# Values estimated by a neural network for materials that may not exist

CaMg23Zn7Mo9 (space group Immm) by ML-r²SCAN => −Re(ε)/Im(ε) at a wavelength of 633 nm 0.14
Zr2Hg2TeS4 (space group I4/m) by ML-r2SCAN+rVV10 => effective hole mass parallel to the ab plane 0.89 m_0
MgZn4S5 (space group R3m), neutral Zn vacancy, Zn-rich by ML-r2SCAN+rVV10 => total moment difference (final − initial) 0.00 Bohr magnetons
SiMoO4 (space group I41md) by ML-r2SCAN0 => atomic volume 9.39 A^3/atom
hafnium titanium carbide (HfTiC) (space group P3m1) by ML-r²SCAN => Debye temp. 352 K
NaRhGe₂O₆ (space group C2/c) by ML-r²SCAN => density of states effective mass of holes 6.9 m_0
Ni₈Sb₆Ir₂Au₁₄O₇ (space group C2/c) by ML-r²SCAN => maximum local spin magnetic moment μ_spin within a sphere 0.82 Bohr magnetons
La3IrO7 (space group Cmcm) by ML-r2SCAN and HSE06 => sub-bandgap reflectance 0.149